Predictions of a model fitted to DFT for possibly hypothetical materials (not first-principles results)

With ML-r2SCAN, we obtain for Zn<sub>4</sub>In<sub>2</sub>Cu<sub>4</sub>O<sub>7</sub> (zinc indium copper oxide) in Cm, no. 8 a bulk modulus of 111 GPa. Calculations on the (010) surface of Zr8OsRuN5 in I222 with ML-r2SCAN yield a work function φ of 3.19 eV. With ML-r²SCAN+U, we obtain for K7Ti5O12 in P1 a formation energy per atom of -2.62 eV atom⁻¹. Calculations on the PbHfO<sub>3</sub>/BaSn<sub>x</sub>Ge<sub>1−x</sub>O<sub>3</sub> (x = 0.5) interface grown on LaSc<sub>0.75</sub>In<sub>0.25</sub>O<sub>3</sub>(001) with an ML model of a dielectric-dependent hybrid + spin-orbit coupling (remark: this method failed a lab check) yield a CBO (BaSn<sub>0.5</sub>Ge<sub>0.5</sub>O<sub>3</sub> relative to PbHfO<sub>3</sub>) of -2.42 eV. With ML-r2SCAN, we obtain for Ba<sub>8</sub>Pd<sub>5</sub>Ag intermetallic in Cm, no. 8 a bulk modulus of 22.9 GPa. Calculations on V<sub>3</sub>Ge (vanadium germanide) in P4<sub>2</sub>/mmc, no. 131 with ML-r2SCAN yield an ω<sub>p</sub> of 2.70 eV. Calculations on amorphous silicon aluminum oxynitride (Si<sub>0.57</sub>Al<sub>0.43</sub>O<sub>0.325</sub>N<sub>0.974</sub>) with ML-r²SCAN with HSE06's shift (remark: a learned potential made the glass; this method failed a lab check) yield an estimated Tauc bandgap E<sub>g</sub> of 4.69 eV. Calculations on the (110) surface of MgZnTe2 in I-42d with ML-r²SCAN+rVV10 yield a valence band maximum below the vacuum level of 5.81 eV. Calculations on a CaIn<sub>2</sub>P<sub>2</sub> (10-12)/Si (111) stack, lattice match 3 with ML-r²SCAN+rVV10 with HSE06 band edges yield a VBO (CaIn<sub>2</sub>P<sub>2</sub> relative to Si) of 0.53 eV. Calculations on the Pd<sub>5</sub>In<sub>3</sub>/AlN (000-1) contact with ML-r2SCAN yield an interface energy E<sub>int</sub> of 2.16 J m⁻². Calculations on amorphous ZrO<sub>2</sub> with a Lu<sub>3</sub>Ti metal gate with ML-r2SCAN (remark: a learned potential made the glass; this method failed a lab check) yield an effective work function (EWF) of 3.59 eV. Calculations on a sodium antisite on the rhodium site (Na<sub>Rh</sub>) in NaRhO<sub>2</sub> (sodium rhodium oxide) in R-3m, no. 166 with ML-r²SCAN with HSE06 band edges (remark: further charges may be stable) yield an E(1+/0) - E<sub>VBM</sub> of 0.49 eV. Calculations on Nb<sub>4</sub>O<sub>5</sub> (100) on a CdCN<sub>2</sub> (01-12) substrate with ML-r²SCAN+rVV10 with HSE06 band edges (remark: this method failed a lab check) yield an n-type Schottky barrier of 1.64 eV. Calculations on F migration by the interstitial mechanism in NH4Cd2F5 in Pmmn (charge: -1, path: the easiest) with ML-HSE06 on a learned potential's paths yield a migration energy ΔE<sub>m</sub> of 0.21 eV. With ML-r²SCAN+rVV10, we obtain for bilayer Mg<sub>3</sub>Ga<sub>2</sub>S<sub>6</sub> (remark: this method failed a lab check) an interfacial work of separation of 0.269 J m⁻². With ML-r²SCAN on a learned potential's paths, we obtain for Mn migration by the interstitial mechanism in BaMnSi3O9 in P-6c2 (charge: 3, path: the easiest) a migration energy ΔE<sub>m</sub> of 1.82 eV.